Surrogate-model predictions

At the ML-predicted HSE level, a defect pair of cadmium substituting for hafnium and selenium substituting for oxygen in hafnia (Pca21) shows a binding energy Eb (neutral pair from neutral constituents, > 0 is attractive) of 3.02 eV.
At the estimated HSE level, a defect pair of iron substituting for indium and an interstitial beryllium atom in bixbyite indium(III) oxide (Ia-3) shows a binding energy Eb (Fe_In (q = 0) + Be_i (q = +2) -> (Fe_In–Be_i) (q = +2), > 0 is attractive) of 0.26 eV.
At the ML-HSE level, Lu migration by the vacancy mechanism in BAs (F-43m) (zinc-blende, on B's site, paired with a vacancy of B, charge +3) shows a migration barrier of 3.8 eV.
According to ML-estimated HSE, a defect pair of carbon substituting for gallium and a gallium self-interstitial in wurtzite gallium(III) nitride (P63mc) (remark: shallow levels aren't counted) has a (+2/+1) defect level above the top of the valence band of 2.48 eV.
According to ML-predicted HSE, a defect pair of bromine substituting for silicon and a carbon-on-silicon antisite defect in 4H-silicon carbide (remark: shallow levels aren't counted) has a (0/-1) defect level above the top of the valence band of 2.58 eV.
At the surrogate HSE level, a defect pair of a substitutional silver impurity and an interstitial cobalt atom in diamond cubic silicon (Fd-3m) (remark: shallow levels aren't counted) shows a (+1/0) defect level above the top of the valence band of 0.39 eV.
According to surrogate HSE, a defect pair of lutetium substituting for silicon and zirconium substituting for silicon in alpha-quartz silicon dioxide has a binding energy Eb (Fermi level at the conduction band minimum, > 0 is attractive) of -0.43 eV.
According to ML-predicted r²SCAN, vanadium interstitial migration in cadmium telluride (F-43m) (zinc-blende, charge state +2) has a migration barrier of 0.96 eV.
According to ML-HSE, a defect pair of magnesium substituting for germanium and an interstitial iron atom in rutile germania (remark: shallow levels aren't counted) has a (0/-1) defect level above the top of the valence band of 3.04 eV.
According to surrogate HSE, a defect pair of sodium substituting for silicon and oxygen substituting for nitrogen in beta-silicon nitride (P63/m) (remark: shallow levels aren't counted) has a (-1/-2) defect level above the top of the valence band of 1.78 eV.
At the ML-estimated HSE level, a defect pair of beryllium substituting for yttrium and silicon substituting for yttrium in bixbyite yttria shows a binding energy Eb (Be_Y (q = 0) + Si_Y (q = +1) -> (Be_Y–Si_Y) (q = +1), > 0 is attractive) of 0.98 eV.
At the ML-predicted HSE level, a defect pair of arsenic substituting for oxygen and iodine substituting for oxygen in ordered Hf0.5Zr0.5O2 (Pc) (ordered alloy structure) shows a binding energy Eb (neutral pair from neutral constituents, > 0 is attractive) of 3.23 eV.
At the ML-HSE level, a defect pair of beryllium substituting for zirconium and hafnium substituting for zirconium in monoclinic zirconium dioxide shows a binding energy Eb (Be_Zr (q = +1) + Hf_Zr (q = 0) -> (Be_Zr–Hf_Zr) (q = +1), > 0 is attractive) of 0.07 eV.
At the ML-predicted HSE level, a defect pair of iron substituting for aluminum and sulfur substituting for oxygen in alpha-aluminum oxide (R-3c) shows a binding energy Eb (Fe_Al (q = -2) + S_O (q = 0) -> (Fe_Al–S_O) (q = -2), > 0 is attractive) of 0.67 eV.
According to ML-estimated HSE, a defect pair of lithium substituting for titanium and scandium substituting for strontium in tetragonal STO (I4/mcm) has a binding energy Eb (Li_Ti (q = -3) + Sc_Sr (q = +1) -> (Li_Ti–Sc_Sr) (q = -2), > 0 is attractive) of 0.17 eV.
At the ML-HSE level, interstitial F next to interstitial H in beta-Ga2O3 (C2/m) shows a binding energy Eb (F_i (q = -1) + H_i (q = +1) -> (F_i–H_i) (q = 0), > 0 is attractive) of 0.97 eV.
At the ML-HSE level, a defect pair of silicon substituting for indium and an interstitial iron atom in cubic indium(III) phosphide (F-43m) (remark: shallow levels aren't counted) shows a (+2/+1) defect level above the top of the valence band of 0.64 eV.
At the ML-estimated HSE level, Sr on Ti's site next to interstitial H in rutile TiO2 (P42/mnm) (remark: shallow levels aren't counted) shows a (-1/-2) defect level above the top of the valence band of 3.28 eV.
According to ML-predicted r²SCAN, Zr migration by the vacancy mechanism in TaC (Fm-3m) (rock-salt, on C's site, paired with a vacancy of C) has a migration barrier of 4.01 eV.
According to estimated HSE, Ba on Si's site next to interstitial Ni in Si2N2O (Cmc21) has a binding energy Eb (Ba_Si (q = -2) + Ni_i (q = 0) -> (Ba_Si–Ni_i) (q = -2), > 0 is attractive) of 0.69 eV.
At the ML-HSE level, interstitial Cr next to interstitial Li in zinc-blende ZnS (F-43m) shows a binding energy Eb (Cr_i (q = 0) + Li_i (q = -1) -> (Cr_i–Li_i) (q = -1), > 0 is attractive) of 0.78 eV.
At the estimated HSE level, Mo on Al's site next to interstitial K in wurtzite AlN (P63mc) (remark: shallow levels aren't counted) shows a (+1/0) defect level above the top of the valence band of 3.89 eV.
According to ML-estimated r²SCAN, vacancy-assisted diffusion of substitutional zirconium on gallium sites in gallium(III) phosphide (F-43m) (zinc-blende, charge state -2) has a migration barrier of 2.13 eV.
According to ML-HSE, Hf on Mo's site next to Nb on Mo's site in 2H-MoS2 (P63/mmc) has a binding energy Eb (Fermi level in the middle of the gap, > 0 is attractive) of -0.61 eV.